Surrogate-model predictions

When a nickel substitutional on arsenic in ZnAs2 (zinc diarsenide) [No. 14] is calculated with ML-r2SCAN with HSE06 band edges (remark: further charges may be stable), the trap level E_t − E_v (0/1-) is 0.35 eV. We ran ML-PBE0 on a fluorine substitutional on oxygen in GaTaO4 (gallium tantalate) [No. 33] (remark: further charges may be stable) and found that its trap level E_t − E_v (0/1-) is 5.09 eV. We ran ML-HSE06 on a nitrogen interstitial in Sr2MgN2 [No. 139] (remark: further charges may be stable) and found that its trap level E_t − E_v (0/1-) is 1.21 eV. When a beryllium substitutional on boron in BN (boron nitride) [No. 194] is calculated with ML-HSE06 (remark: further charges may be stable), the trap level E_t − E_v (0/1-) is 0.69 eV. When a nitrogen substitutional on oxygen in YAsO4 (yttrium arsenate) [No. 141] is calculated with ML-HSE06 (remark: further charges may be stable), the trap level E_t − E_v (0/1-) is 2.95 eV. When an aluminum substitutional on germanium in K3Ge(OH)S3·H2O [No. 2] is calculated with ML-r2SCAN with HSE06 band edges (remark: further charges may be stable), the trap level E_t − E_v (0/1-) is 1.57 eV. We ran ML-r2SCAN with HSE06 band edges on a lithium substitutional on zinc in ZnInAlO4 [No. 63] (remark: further charges may be stable) and found that its trap level E_t − E_v (0/1-) is 1.39 eV. When a niobium substitutional on tungsten in W2O3(NO4)2 [No. 62] is calculated with ML-HSE06 (remark: further charges may be stable), the trap level E_t − E_v (0/1-) is 1.66 eV. We ran ML-HSE06 on a chlorine substitutional on oxygen in Sr2PbZr3O9 [No. 62] (remark: further charges may be stable) and found that its trap level E_t − E_v (0/1-) is 4.18 eV. We ran ML-r2SCAN with HSE06 band edges on a selenium vacancy defect in La2Ag2O2TeSe [No. 99] (remark: further charges may be stable) and found that its trap level E_t − E_v (0/1-) is 1.94 eV. We ran ML-r2SCAN with HSE06 band edges on a tin substitutional on bismuth in BaBi2O6 [No. 162] (remark: further charges may be stable) and found that its trap level E_t − E_v (0/1-) is 1.55 eV. We ran ML-DD-RSH-CAM on a silicon substitutional on arsenic in Ba(AsF6)2 (barium hexafluoroarsenate) [No. 1] (remark: further charges may be stable) and found that its trap level E_t − E_v (0/1-) is 5.70 eV. When Mg on Ga's site in GaP [P63mc] is calculated with ML-r2SCAN with HSE06 band edges (remark: further charges may be stable), the trap level E_t − E_v (0/1-) is 0.05 eV. When a cadmium-on-holmium antisite in CsHoCdSe3 [No. 63] is calculated with ML-r2SCAN+rVV10 with HSE06 band edges (remark: further charges may be stable; 4f levels left out), the trap level E_t − E_v (0/1-) is 0.67 eV. When an aluminum substitutional on silicon in SiTeSe [No. 2] is calculated with ML-r2SCAN+rVV10 with HSE06 band edges (remark: further charges may be stable), the trap level E_t − E_v (0/1-) is 0.59 eV. We ran ML-HSE06 on a carbon substitutional on antimony in Sr2MgBiSb [No. 36] (remark: further charges may be stable) and found that its trap level E_t − E_v (0/1-) is 0.51 eV. When a hydrogen interstitial defect in Sr2BiV3O11 [No. 2] is calculated with ML-r2SCAN with HSE06 band edges (remark: further charges may be stable), the trap level E_t − E_v (0/1-) is 3.83 eV. We ran ML-DD-RSH-CAM on a nitrogen substitutional on selenium in Cu2InBSe4 [No. 82] (remark: further charges may be stable) and found that its trap level E_t − E_v (0/1-) is 0.53 eV. When an oxygen substitutional on fluorine in SrClF (strontium fluorochloride) [No. 129] is calculated with ML-HSE06 (remark: further charges may be stable), the trap level E_t − E_v (0/1-) is 2.58 eV. When a fluorine substitutional on oxygen in Ba2ScTaO6 [No. 225] is calculated with ML-DD-RSH-CAM (remark: further charges may be stable), the trap level E_t − E_v (0/1-) is 5.80 eV. When a nitrogen substitutional on selenium in CuZn2AlSe4 [No. 31] is calculated with ML-HSE06 (remark: further charges may be stable), the trap level E_t − E_v (0/1-) is 0.34 eV. We ran ML-r2SCAN with HSE06 band edges on a barium substitutional on potassium in KCa4(BO3)3 [No. 40] (remark: further charges may be stable) and found that its trap level E_t − E_v (0/1-) is 5.81 eV. We ran ML-HSE06 on Li on Be's site in BeMg4Se4S [Imm2] (remark: further charges may be stable) and found that its trap level E_t − E_v (0/1-) is 0.65 eV. We ran ML-HSE06 on an iridium substitutional on selenium in Mg2P2Se6 [No. 148] (remark: further charges may be stable) and found that its trap level E_t − E_v (0/1-) is 1.56 eV. When a barium vacancy defect in BaCuScTe2Se [No. 63] is calculated with ML-HSE06 (remark: further charges may be stable), the trap level E_t − E_v (0/1-) is 0.00 eV. When a nitrogen substitutional on oxygen in SrO2 (strontium peroxide) [No. 15] is calculated with ML-DD-RSH-CAM (remark: further charges may be stable), the trap level E_t − E_v (0/1-) is 4.81 eV. When a rhodium substitutional on yttrium in SrYAgSe3 [No. 63] is calculated with ML-r2SCAN+rVV10 with HSE06 band edges (remark: further charges may be stable), the trap level E_t − E_v (0/1-) is 0.78 eV. When a tin substitutional on antimony in Nb2Ir2GaSb [No. 122] is calculated with ML-HSE06 (remark: further charges may be stable), the trap level E_t − E_v (0/1-) is 0.00 eV. When a selenium-on-indium antisite in In2Se2S [No. 109] is calculated with ML-HSE06 (remark: further charges may be stable), the trap level E_t − E_v (0/1-) is 1.04 eV. We ran ML-r2SCAN+rVV10 with HSE06 band edges on an arsenic-on-silicon antisite in SiAsS [No. 52] (remark: further charges may be stable) and found that its trap level E_t − E_v (0/1-) is 1.66 eV. When a beryllium substitutional on aluminum in AlP (aluminum phosphide) [No. 216] is calculated with ML-r2SCAN with HSE06 band edges (remark: further charges may be stable), the trap level E_t − E_v (0/1-) is 0.21 eV. When a sulfur substitutional on oxygen in double perovskite barium indium niobate is calculated with ML-DD-RSH-CAM (remark: further charges may be stable), the trap level E_t − E_v (0/1-) is 5.17 eV.